These calculated values have been blurred a little, so none is exact

Crystal & Symmetry & System & Theory & Remark & Result \\
\hline
α-quartz SiO$_2$ & P3$_2$21, no. 154 & S–O defect pair ($\mathrm{S_{O}}$–$\mathrm{O_{i}}$) & approximate hybrid DFT (HSE06) & - & binding energy (positive if they attract) (S_O(+1) + O_i(0) → S_O–O_i(+1)) 3.54 eV \\
rutile SnO$_2$ & P4$_2$/mnm, no. 136 & In–In defect pair ($\mathrm{In_{Sn}}$–$\mathrm{In_{Sn}}$) & approximate hybrid DFT (HSE06) & - & binding energy (positive if they attract) (between neutral defects) 0.02 eV \\
cubic aluminum arsenide AlAs & F$\bar{4}$3m, no. 216 & Mg diffusing interstitially, zinc-blende, +2 charge state & approximate DFT (r2SCAN) & - & migration barrier (in all three dimensions) 0.95 eV \\
SiC & P63mc & Mo migration by the interstitial mechanism, 4H, charge 0 & approximate DFT (r2SCAN) & The lowest form's or the saddle's largest moves, in the smaller cell and then in HSE06, add up to over 0.8 Å, so HSE06's value is less sure; If the spin changes on the way, to 2 unpaired electrons, the barrier in r2SCAN could be as low as 3.34 eV & migration barrier (within the (0 0 1) plane) 3.1 eV \\
B4 ZnO & - & F–In defect pair ($\mathrm{F_{O}}$–$\mathrm{In_{Zn}}$) & approximate hybrid DFT (HSE06) & - & binding energy (positive if they attract) (F_O(+1) + In_Zn(+1) → F_O–In_Zn(+2)) -0.58 eV \\
2H-WSe$_2$ & - & N–Ta defect pair ($\mathrm{N_{Se}}$–$\mathrm{Ta_{W}}$) & approximate hybrid DFT (HSE06) & - & transition level above valence band (-1/-2) 0.3 eV \\
monoclinic HfO$_2$ & P2$_1$/c, no. 14 & Zr–F defect pair ($\mathrm{Zr_{Hf}}$–$\mathrm{F_{i}}$) & approximate hybrid DFT (HSE06) & the host may rearrange around Zr_Hf–F_i(0); Zr_Hf–F_i can rearrange into a lower defect; the host may rearrange around F_i(0); F_i can rearrange into a lower defect & binding energy (positive if they attract) (Zr_Hf(0) + F_i(0) → Zr_Hf–F_i(0)) 0.01 eV \\
monoclinic ZrO$_2$ & P2$_1$/c, no. 14 & C–N defect pair ($\mathrm{C_{O}}$–$\mathrm{N_{O}}$) & approximate hybrid DFT (HSE06) & C_O–N_O(+7) may not be converged; C_O(+6) may not be converged; a level of C_O–N_O may be missing & binding energy (positive if they attract) (C_O(+6) + N_O(+1) → C_O–N_O(+7)) 0.3 eV \\
cubic BAs & F$\bar{4}$3m, no. 216 & Ti diffusing interstitially, zinc-blende, neutral, unpaired electrons: 2 & approximate hybrid DFT (HSE06) & - & migration barrier (in all three dimensions) 2.79 eV \\
rutile GeO2 & P42/mnm & N on O's site next to interstitial H & approximate hybrid DFT (HSE06) & - & binding energy (positive if they attract) (N_O(-1) + H_i(+1) → N_O–H_i(0)) 1.32 eV \\
c-Si & - & B–H defect pair ($\mathrm{B_{Si}}$–$\mathrm{H_{i}}$) & approximate hybrid DFT (HSE06) & - & binding energy (positive if they attract) (between neutral defects) 1.39 eV \\
zinc-blende GaAs & - & Si–H defect pair ($\mathrm{Si_{Ga}}$–$\mathrm{H_{i}}$) & approximate hybrid DFT (HSE06) & - & binding energy (positive if they attract) (Fermi level at the valence band's top) -0.55 eV \\
theta-Al$_2$O$_3$ & - & oxygen divacancy ($\mathrm{V_{O}}$–$\mathrm{V_{O}}$) & approximate hybrid DFT (HSE06) & - & binding energy (positive if they attract) (Fermi level at mid-gap) 0.23 eV \\
monoclinic hafnium zirconium oxide HfZrO$_4$ & Pc, no. 7 & In diffusing interstitially, ordered ferroelectric, +3 charge state & approximate DFT (r2SCAN) & r2SCAN's barrier changed by +0.40 eV from the smaller supercell to the larger, so it may not be converged in the cell's size & migration barrier (along [1 0 0]) 2.05 eV \\
beta-Si3N4 & P63/m & C on Si's site next to Hf on Si's site & approximate hybrid DFT (HSE06) & - & transition level above valence band (+1/0) 1.08 eV \\
sinoite (Si$_2$N$_2$O) & - & N–N defect pair ($\mathrm{N_{O}}$–$\mathrm{N_{O}}$) & approximate hybrid DFT (HSE06) & - & binding energy (positive if they attract) (Fermi level at mid-gap) -0.86 eV \\
wurtzite GaN & P63mc & Fe on Ga's site next to Sn on Ga's site & approximate hybrid DFT (HSE06) & - & binding energy (positive if they attract) (Fe_Ga(-1) + Sn_Ga(+1) → Fe_Ga–Sn_Ga(0)) 0.49 eV \\
CuAu-I ordered GaInAs$_2$ & P$\bar{4}$m2, no. 115 & Si–vacancy defect pair ($\mathrm{Si_{Ga}}$–$\mathrm{V_{Ga}}$), alloy with ordered site occupancy & approximate hybrid DFT (HSE06) & Si_Ga–v_Ga(-2) can rearrange into a lower defect; Si_Ga–v_Ga can rearrange into a lower defect & transition level above valence band (-1/-2) 0.7 eV \\
InGaZnO4 & P2/m & Li on Zn's site next to a vacancy of O, an ordered alloy & approximate hybrid DFT (HSE06) & - & binding energy (positive if they attract) (Li_Zn(-1) + v_O(+2) → Li_Zn–v_O(+1)) 1.07 eV \\
rhombohedral lithium tantalum oxide LiTaO$_3$ & R3c, no. 161 & vanadium diffusing interstitially, rhombohedral, +5 charge state & approximate hybrid DFT (HSE06) & The lowest form's or the saddle's largest moves, in the smaller cell and then in HSE06, add up to over 0.8 Å, so HSE06's value is less sure & migration barrier (in all three dimensions) 2.98 eV \\
hexagonal beryllium oxide BeO & P6$_3$mc, no. 186 & Ca diffusing interstitially, wurtzite, +2 charge state & approximate DFT (r2SCAN) & r2SCAN's barrier changed by +0.30 eV from the smaller supercell to the larger, so it may not be converged in the cell's size & migration barrier (within the (0 0 1) plane) 2.16 eV \\
hexagonal aluminum nitride AlN & P6$_3$mc, no. 186 & Be diffusing interstitially, wurtzite, +2 charge state & approximate DFT (r2SCAN) & The lowest form's or the saddle's largest moves, in the smaller cell and then in HSE06, add up to over 0.8 Å, so HSE06's value is less sure & migration barrier (within the (0 0 1) plane) 0.66 eV \\
Cu2O & Pn-3m & Cl on O's site next to Zn on Cu's site & approximate hybrid DFT (HSE06) & Cl_O–Zn_Cu(+2) is lower with its parts further apart & transition level above valence band (+2/+1) -0.3 eV \\
cubic calcium fluoride CaF$_2$ & Fm$\bar{3}$m, no. 225 & Pd diffusing interstitially, fluorite-type, +2 charge state, unpaired electrons: 2 & approximate hybrid DFT (HSE06) & r2SCAN's barrier changed by -0.37 eV from the smaller supercell to the larger, so it may not be converged in the cell's size & migration barrier (in all three dimensions) 2.15 eV \\